Throughout this document, values are a machine-learned model's estimates of what the named functional would produce, not calculations or measurements. Some random noise has been added.

Using ML-r2SCAN, we find that the segregation energy (minimum dopant energy over interface sites minus its energy within the semiconductor) for molybdenum at an interstitial site at the Nb/Ge(111) interface (remark: an idealized interface) is -3.86 eV.
Note that the ML-r2SCAN segregation energy (final minus initial energy as the dopant leaves the semiconductor interior for the best interface site) for one nickel atom in an interstitial position at the interface between IrO<sub>2</sub> and Si(110) (remark: an idealized interface) is about -0.7 eV.
For a single silver interstitial at the boundary between Si(100) and a film of Ir (remark: an idealized interface), we find the ML-r2SCAN segregation energy to be -2.39 eV.
For a substitutional sulfur atom at the buried interface of TaC-covered Ge(100) (remark: an idealized interface), the interface segregation energy (lowest-energy interface site minus semiconductor bulk site) expected from ML-r2SCAN is -2.6 eV.
The entry for one nitrogen atom in an interstitial position sitting between the VPt<sub>2</sub> film and the Si(110) surface (remark: an idealized interface) records the ML-r2SCAN bulk-to-interface transfer energy (dopant energy at the best interface site minus that in the semiconductor) as about -0.87 eV.
Result for the PdSn<sub>4</sub>/Si(110) interface with an extra zirconium atom between lattice sites (remark: an idealized interface), ML-r2SCAN level, segregation energy (minimum dopant energy over interface sites minus its energy within the semiconductor): -2.2 eV.
The interfacial segregation energy (energy at the preferred interface site, taking the semiconductor interior as zero) that ML-r2SCAN assigns to an interstitial nitrogen atom where Hf<sub>4</sub>CuSi<sub>4</sub> meets Si(100) (remark: an idealized interface) is -2.5 eV.
The ML-r2SCAN segregation energy (minimum dopant energy over interface sites minus its energy within the semiconductor) for an interface between Re (hcp) and Si(111) containing an interstitial aluminum atom (remark: an idealized interface) is -0.93 eV.
The ML-r2SCAN functional places the segregation energy per atom (most stable interface position minus a position inside the semiconductor) for one nitrogen atom in place of a host Si atom at the interface of SiGe(100) with an overlayer of a-HfO<sub>1.22</sub>N<sub>0.52</sub> (remark: an idealized interface; a learned potential made the glass) at -2.14 eV.
The entry for an interstitial carbon atom at the junction of HfGe and Si(100) (remark: an idealized interface) records the ML-r2SCAN segregation energy (negative when the best interface site is more stable than a site inside the semiconductor) as about -2.9 eV.
